Neither calculated nor measured, every value below is a machine-learned model's estimate of what the named method would find. Some random noise has been added.

The surrogate r2SCAN result for the interface segregation energy (referenced to the dopant inside the semiconductor, negative if the best interface site attracts it) of the Sc interstitial at the interface of Si(110) with an overlayer of LaGa2 (remark: an idealized interface) is -2.11 eV.
Within the surrogate r2SCAN approximation, the dopant segregation energy (positive if the dopant prefers the semiconductor interior to every interface site) for the Hf2Au (relaxed from COD 1510176)/Si(110) heterointerface hosting interstitial Hf (remark: an idealized interface) takes the value about -2.53 eV.
In the surrogate r2SCAN description of Hf5Ge3 on SiGe(110) with N on a host lattice site at the interface (remark: an idealized interface), the segregation energy per dopant atom is -5.1 eV.
Surrogate r2SCAN predicts the dopant segregation energy (best interface site relative to the semiconductor interior, negative if the interface is preferred) for an interface between amorphous TiO2 and Ge(001) containing a single O interstitial (remark: an idealized interface; a learned potential made the glass) to be -0.99 eV.
